Surrogate-model predictions

1. Si, Li-Cl pair (Li_i–Cl_i): estimated HSE06 (remark: shallow levels aren't counted) transition level above valence band (+2/+1) 0.67 eV
2. diamond (C), Si-Sb pair (Si_C–Sb_C): surrogate HSE06 (remark: shallow levels aren't counted) transition level above valence band (+1/-1) 5.03 eV
3. monoclinic HfO2 (P21/c), Se on O's site next to interstitial F: surrogate HSE06 (remark: shallow levels aren't counted) transition level above valence band (+1/-1) 2.48 eV
4. α-Al2O3 (#167), Cu-P pair (Cu_i–P_O): ML-predicted HSE06 (remark: shallow levels aren't counted) transition level above valence band (+4/+3) 1.27 eV
5. 3C-SiC (F-43m), Lu on C's site next to interstitial O: ML-predicted HSE06 (remark: shallow levels aren't counted) transition level above valence band (0/-1) 2.19 eV
6. hexagonal La2O3 (P-3m1), Ta on La's site next to Ti on La's site: ML-estimated HSE06 (remark: shallow levels aren't counted) transition level above valence band (0/-1) 4.53 eV
7. zircon-type HfSiO4, Ga-Cu pair (Ga_Hf–Cu_Si): ML-HSE06 (remark: shallow levels aren't counted) transition level above valence band (+1/0) 0.36 eV
8. MgO, K-Ti pair (K_i–Ti_Mg): ML-HSE06 (remark: shallow levels aren't counted) transition level above valence band (+2/+1) 4.39 eV
9. monoclinic ZrO2 (P21/c), interstitial Cu next to interstitial O: ML-HSE06 (remark: shallow levels aren't counted) transition level above valence band (+3/+2) 0.68 eV
10. GaAs, Be-As pair (Be_i–As_Ga): ML-predicted HSE06 (remark: shallow levels aren't counted) transition level above valence band (+2/0) 0.88 eV
11. rutile SnO2 (#136), F-Ni pair (F_i–Ni_Sn): ML-HSE06 (remark: shallow levels aren't counted) transition level above valence band (-2/-3) 2.35 eV